Estimates, from a fitted model

Columns: ML-estimated elastic modulus [GPa]; ML-estimated bulk modulus K [GPa]; ML-estimated Debye temperature [kelvin]
PdPtGa 153 190 259
LiErBi2F10 69 57 279
Ni0.15Cu0.85 150 150 363
TiNb11B8C6 474 280 725
Co0.73Fe0.27NiGe 170 180 358
Sn(FeB)2 223 160 485
C4H9N4S 15.9 11 298
CTa0.8V0.2 505 330 610
SiAg2CdSe4 41.0 52 184
NiSe0.9S0.1 103 100 295
TaSbCr2O8 287 190 571
Eu0.9In0.1IO 53 41 190
Ti2AlC0.16N0.84 283 170 724
TiZr4LiO4 218 160 460
Ti0.81Nb0.19C 479 250 866
Nb6Ru7 180 240 326
Mo3Pd 252 260 366
Ag1.4Pt0.6Ge2Nd 117 100 276
W0.94Se0.06 333 300 336
Mg0.27Nb0.73Fe2 223 190 448
Ti0.637Hf0.013Ta0.11V0.24C (#225) 466 260 799
NbGa0.8096Rh0.0704 240 170 402
Fe6C 177 160 391
Ti0.62V0.38C 477 250 887
Fe3.11Ge0.89N0.95 213 180 406
ZrCa2 36.9 30 235
Ge5Ni6 174 150 380
Hf0.17Ti0.83 119 100 328
V0.89Cu0.11 152 160 411
Ti0.38Ta0.5088Nb0.0212V0.09Hf 105 110 181
Fe0.9Ni0.1Ge 183 150 411